Surrogate-model predictions

Compound & Functional & Remark & W_sep [J m-2] \\
\hline
potassium uranate (001) with a HfRu(100) overlayer & ML-predicted r2SCAN+rVV10 & this method failed a lab check: work of separation & 1.51 \\
calcium metaniobate (100) with a TbMg(110) overlayer & ML-predicted r2SCAN+rVV10 & this method failed a lab check: work of separation & 0.79 \\
Nb₂Se₉(001) with a barium calcium tungstate (110) overlayer & ML-predicted r2SCAN+rVV10 & - & 0.59 \\
Pnma ThS2(100) on Pm-3m CsPbBr3(100) & ML-predicted r2SCAN+rVV10 & - & 0.54 \\
P-6m2 WC(10-10) on Pmmn RuB2(110) & ML-predicted r2SCAN+rVV10 & - & 4.04 \\
MnGa(001) with a tungsten carbide (101̄0) overlayer & ML-predicted r2SCAN+rVV10 & - & 5.52 \\
Fm-3m Au(111) on Pm-3m ZrRh3(111) & ML-predicted r2SCAN+rVV10 & - & 3.37 \\
cadmium(0001) in contact with dinickel boride (112) (CuAl2 structure) & ML-predicted r2SCAN+rVV10 & this method has passed no lab check, and failed one on pairs that react & 2.47 \\
R-3 CrCl3(0001) on I-42d CuGaS2(103) & ML-predicted r2SCAN+rVV10 & - & 0.27 \\
LaPd₃(111) with a ditantalum silicide (211) overlayer & ML-predicted r2SCAN+rVV10 & - & 3.02 \\
copper(100) with an YPd₃(111) overlayer & ML-predicted r2SCAN+rVV10 & - & 3.29 \\
R32 Ni3Se2(01-12) on P213 FeSi(110) & ML-predicted r2SCAN+rVV10 & this method failed a lab check: work of separation & 2.41 \\
iridium(111) in contact with lanthanum gallate (010) (orthorhombic perovskite structure) & ML-predicted r2SCAN+rVV10 & this method failed a lab check: a work of adhesion's change between two substrates & 2.21 \\
bismuth oxyselenide (101) with a nickel ditelluride (0001) overlayer & ML-predicted r2SCAN+rVV10 & this method failed a lab check: work of separation & 0.37 \\
Pm-3n Nb3Ge(100) on Fm-3m Co(110) & ML-predicted r2SCAN+rVV10 & - & 3.95 \\
Nb₅Te₄(110) with a niobium(110) overlayer & ML-predicted r2SCAN+rVV10 & - & 2.23 \\
Fm-3m Ir(110) on R-3m KErTe2(10-14) & ML-predicted r2SCAN+rVV10 & this method failed a lab check: work of separation & 2 \\
Ir₄Si₅(001) with a Mo₃Ge(100) overlayer & ML-predicted r2SCAN+rVV10 & - & 3.98 \\
P63/mmc Ti3Al(10-10) on P4/mbm Nb3Si2(111) & ML-predicted r2SCAN+rVV10 & - & 4.43 \\
SrAu₂O₄(112) with a boron phosphate (100) overlayer & ML-predicted r2SCAN+rVV10 & - & 1.62 \\
scandium monosulfide (100) with a Ti₅Al₂C₃(0001) overlayer & ML-predicted r2SCAN+rVV10 & - & 2.4 \\
I41md TaAs(001) on I41/amd BaCu2O2(001) & ML-predicted r2SCAN+rVV10 & this method failed a lab check: work of separation & 0.91 \\
thallium(101̄1) with a Hf₃Al₃C₅(0001) overlayer & ML-predicted r2SCAN+rVV10 & - & 1.63 \\
CoPt(001) with a Pd₃B(001) overlayer & ML-predicted r2SCAN+rVV10 & - & 3.48 \\